Estimates, from a fitted model

For each compound: ML-estimated band gap [eV]; ML-estimated bulk modulus [gigapascals]; ML-estimated thermal conductivity λ [W/(m K)]
CsPb0.6Sn0.4I3 | 1.4 14.2 0.278
Mn2Ir3O8 | 0.8 194 8.3
CuFe0.99Mn0.01O2 | 1.3 152 6.8
Nd3Ru2S8Br | 1.0 74 1.21
Ru0.7Ir0.3S2 | 1.3 193 15.9
BaBiTe2.96Se0.04 | 0.33 31.9 0.56
KLu2AsS7 | 2.5 34.1 1.14
Sr0.25Ba0.75O | 4.2 79 1.56
Mg0.97Zn0.03O | 7.5 163 23.6
BaHgTe2 | 1.1 30.2 0.486
Mg0.95Ba0.05O | 7.0 151 11.6
K6CoMoTe4Se2 | 1.2 17.7 0.72
CoNi3Sn4O12 | 2.6 187 5.8
BaSi1.4Ge0.6 | 1.1 36.0 6.7
Se0.1S0.9Te2 | 1.0 19.7 1.07
Sb2Te0.75Se2.25 | 0.51 38.3 0.77
Ga0.645Cu0.675Sn0.1725Ge0.1725S2 | 1.9 57 1.94
Li0.75Na0.25SbSe2 | 1.0 29.7 0.80
Ba2Zr3O8 | 4.9 133 3.54
PrPS3.96O0.04 (space group I41/acd) | 3.1 44.0 1.42
BaFe2S2.26Te0.413Se0.177 | 0.27 43.5 1.31
KTbZnSe3 | 2.5 30.1 1.27
H2PbC4O4N4 | 4.0 24.1 1.62
Na2Li3Sb3As2S10 | 1.7 26.8 0.94